Estimated by a model fitted to DFT

Task: estimate the ML-estimated r2SCAN+rVV10 result for In (101)/HfO2 (111) (baddeleyite structure) (remark: this method failed a lab check: a work of adhesion's change between two substrates).
Answer: work of separation 0.6 J/m²

Q: What does ML-estimated r2SCAN+rVV10 give for NbTe4 (100) deposited on SrTl (110)?
A: The work of separation is 1.1 J/m².

Q: What does ML-estimated r2SCAN+rVV10 give for ZrPtGe (001) deposited on YCu5 (0001)?
A: The work of separation is 3.3 J/m².

Q: What does ML-estimated r2SCAN+rVV10 give for PdCoO2 (01-12) deposited on Mg (10-11)?
A: The work of separation is 2.7 J/m².